Surrogate-model predictions

surrogate r2SCAN+rVV10 run on PtCoO2(0001) [R-3m]/W(110) [Pm-3n] stack finished: work of separation W_sep = 7 J/m^2